ZnGa2Se4 in bilayer form was studied in ML-r2SCAN+rVV10 (remark: this method failed a lab check), where its energy per unit area required to separate the layers equals 0.302 J/m².

Within ML-r2SCAN+rVV10, Nb2GeTe4 in bilayer form (remark: this method failed a lab check) is found to have an energy per unit area required to separate the layers of 0.328 J/m².